Surrogate-model predictions

ML-estimated r2SCAN+rVV10 predicts that Fm-3m Yb(110) on P31c Si3N4(10-10) (remark: this method failed a lab check: work of separation) has a work of separation of 2.9 J/m².